{"compound": "Y4NSeS2", "space_group": "P2/m", "method": "ML-r2SCAN meta-GGA", "ε2^inter(1 eV)": 20.8}
{"compound": "tetragonal Hf9Fe12Ir13", "space_group": "#123", "method": "ML-r2SCAN meta-GGA", "ε2^inter(1 eV)": 33.4}
{"compound": "orthorhombic Th2Nb6Cr8C3N9", "space_group": "#42", "method": "ML-r2SCAN meta-GGA", "ε2^inter(1 eV)": 31.4}
{"compound": "tetragonal MgAuSc", "space_group": "#107", "method": "ML-r2SCAN meta-GGA", "ε2^inter(1 eV)": 29.4}
{"compound": "tetragonal HfCrSi", "space_group": "#139", "method": "ML-r2SCAN meta-GGA", "ε2^inter(1 eV)": 27.4}
{"compound": "Y4NiZn3", "space_group": "P4/mmm", "method": "ML-r2SCAN meta-GGA", "ε2^inter(1 eV)": 20.1}
{"compound": "hexagonal BaNi3Al2", "space_group": "#191", "method": "ML-r2SCAN meta-GGA", "ε2^inter(1 eV)": 37.1}
{"compound": "tetragonal YP2Sb", "space_group": "#123", "method": "ML-r2SCAN meta-GGA", "ε2^inter(1 eV)": 22.1}
{"compound": "orthorhombic Ag2VTe3", "space_group": "#71", "method": "ML-r2SCAN+rVV10", "ε2^inter(1 eV)": 17.1}
{"compound": "monoclinic Sr2Ni3ZnSb4", "space_group": "#4", "method": "ML-r2SCAN+rVV10", "ε2^inter(1 eV)": 21.3}
{"compound": "orthorhombic La21Al15In5Ag9", "space_group": "#71", "method": "ML-r2SCAN meta-GGA", "ε2^inter(1 eV)": 39.3}
{"compound": "orthorhombic LaMgIn2", "space_group": "#62", "method": "ML-r2SCAN meta-GGA", "ε2^inter(1 eV)": 31.4}
{"compound": "monoclinic CaNi2In5", "space_group": "#3", "method": "ML-r2SCAN meta-GGA", "ε2^inter(1 eV)": 43.9}
{"compound": "tetragonal Ba3Sr5Cu4Ag4Pd2", "space_group": "#123", "method": "ML-r2SCAN meta-GGA", "ε2^inter(1 eV)": 24.0}
{"compound": "triclinic Ti9Al2NiGe4Mo6", "space_group": "#1", "method": "ML-r2SCAN meta-GGA", "ε2^inter(1 eV)": 43.0}
{"compound": "orthorhombic Sc4SiC2Se", "space_group": "#38", "method": "ML-r2SCAN meta-GGA", "ε2^inter(1 eV)": 8.7}
{"compound": "HgAg2Au9", "space_group": "P4/mmm", "method": "ML-r2SCAN meta-GGA", "ε2^inter(1 eV)": 11.2}
{"compound": "cubic ErNi4Sc", "space_group": "#216", "method": "ML-r2SCAN meta-GGA", "ε2^inter(1 eV)": 52.4}
{"compound": "tetragonal SrZn9In2Ga7", "space_group": "#123", "method": "ML-r2SCAN meta-GGA", "ε2^inter(1 eV)": 74}
{"compound": "trigonal Si4GeP4W3", "space_group": "#164", "method": "ML-r2SCAN meta-GGA", "ε2^inter(1 eV)": 4.26}
{"compound": "orthorhombic Sc2ZrPd5", "space_group": "#55", "method": "ML-r2SCAN meta-GGA", "ε2^inter(1 eV)": 31.3}
{"compound": "rhombohedral Mg2Pd3In", "space_group": "#166", "method": "ML-r2SCAN meta-GGA", "ε2^inter(1 eV)": 38.2}
{"compound": "BaZnGe", "space_group": "P63/mmc", "method": "ML-r2SCAN meta-GGA", "ε2^inter(1 eV)": 15.0}
{"compound": "triclinic ZrZn2Ag2PdAu4", "space_group": "#2", "method": "ML-r2SCAN meta-GGA", "ε2^inter(1 eV)": 40.4}
{"compound": "cubic LaAuMoIr", "space_group": "#216", "method": "ML-r2SCAN meta-GGA", "ε2^inter(1 eV)": 50.0}
{"compound": "monoclinic La2AgC2", "space_group": "#15", "method": "ML-r2SCAN meta-GGA", "ε2^inter(1 eV)": 23.9}
{"compound": "tetragonal Cs2AuZn4Al3", "space_group": "#115", "method": "ML-r2SCAN meta-GGA", "ε2^inter(1 eV)": 26.8}
{"compound": "LaPd2Ni", "space_group": "Cmcm", "method": "ML-r2SCAN meta-GGA", "ε2^inter(1 eV)": 29.7}
{"compound": "tetragonal BaPd9As2", "space_group": "#123", "method": "ML-r2SCAN meta-GGA", "ε2^inter(1 eV)": 38.4}
{"compound": "rhombohedral ScC3Bi4", "space_group": "#160", "method": "ML-r2SCAN meta-GGA", "ε2^inter(1 eV)": 17.2}
{"compound": "monoclinic YMg3Zn", "space_group": "#11", "method": "ML-r2SCAN meta-GGA", "ε2^inter(1 eV)": 42.6}
{"compound": "rhombohedral Al3Ga3Ni16Rh2", "space_group": "#160", "method": "ML-r2SCAN meta-GGA", "ε2^inter(1 eV)": 50.1}